Estimated by a model fitted to DFT

According to ML-estimated HSE06, a nearest-neighbor pair of indium replacing a zirconium atom and calcium replacing a zirconium atom in baddeleyite (ZrO2) (remark: shallow levels aren't counted) has a 0/-1 level relative to the VBM of 0.84 eV.
At the ML-predicted HSE06 level, a single Sc atom replacing Hf next to an interstitial N atom in baddeleyite-type HfO2 (remark: shallow levels aren't counted) shows a ε(0/-2) above the valence band maximum of 2.9 eV.
According to ML-HSE06, Sb on Ce's site next to W on Ce's site in ceria (CeO2) (remark: shallow levels aren't counted) has a -1/-2 level, VBM-referenced of 3.48 eV.
According to surrogate HSE06, the Zn_Si-Zr_Si pair in α-quartz SiO2 (remark: shallow levels aren't counted) has a +1/0 ionization level above the VBM of 0.12 eV.
At the surrogate HSE06 level, interstitial Cl as a nearest neighbour of C on the N sublattice in bulk hexagonal BN (remark: shallow levels aren't counted) shows a +1/0 ionization level above the VBM of 0.81 eV.
According to ML-predicted HSE06, one Lu atom in place of a host Zr atom and W occupying one Hf site on neighbouring sites in HfZrO4 [Pc] (an ordered alloy) (remark: shallow levels aren't counted) has a -1/-2 thermodynamic level (from VBM) of 4.88 eV.
At the ML-estimated HSE06 level, the nearest-neighbour configuration of a single B atom replacing Al and an interstitial Li atom in wurtzite AlN (remark: shallow levels aren't counted) shows a ε(+1/-1) referenced to the valence band edge of 5.2 eV.
At the surrogate HSE06 level, the nearest-neighbour configuration of O on the N sublattice and Fe on the Si sublattice in β-Si3N4 (remark: shallow levels aren't counted) shows a transition level above valence band (0/-1) of 2.77 eV.
According to ML-predicted HSE06, C on O's site next to La on Si's site in Si2N2O [Cmc21] (remark: shallow levels aren't counted) has a E(+3/+2) − E_VBM of 0.52 eV.
At the surrogate HSE06 level, a complex of C at an O site and Mo on the Be site in wurtzite BeO (remark: shallow levels aren't counted) shows an energy of the 0/-1 transition above the valence band top of 5.98 eV.
At the ML-HSE06 level, the 1NN complex of the Ag_Mo substitutional defect with P substituting for S in 2H-MoS2 [P63/mmc] (remark: shallow levels aren't counted) shows a transition level above valence band (-1/-2) of 0.83 eV.
According to ML-estimated HSE06 hybrid DFT, the complex formed by a Co substitutional on Si and a vanadium substitutional on Si in 4H-CSi [P6_3mc] (remark: shallow levels aren't counted) has a charge-state transition level (2-/3-) referenced to the VBM of 3.05 eV.